Surrogate-model predictions

R-3m Ti5Al2C3(0001) on P-4m2 InGaP2(112) [zincblende (110)] / surrogate r²SCAN+rVV10 (remark: this method failed a lab check: work of separation) / work of separation: 3.07 J/m^2
P-3m1 Ag2F(10-10) on P4/mbm V3B2(100) / surrogate r²SCAN+rVV10 / work of separation: 3.93 J/m^2